{"formula": "amorphous Cu50Ga36Ge14 oxide", "xc": "ML-r²SCAN+rVV10", "remark": "a learned potential made the glass", "E [GPa]": 85}
{"formula": "glassy tin-germanium-selenium (13 at.% Sn, 55 at.% Ge and 32 at.% Se)", "xc": "ML-r²SCAN+rVV10", "remark": "a learned potential made the glass", "E [GPa]": 47.8}